Surrogate-model predictions

ML-predicted r²SCAN+rVV10 run on BiOCl(001)/SnSe(010) [Cmcm] stack finished: ideal work of separation (W_sep) = 0.28 J m-2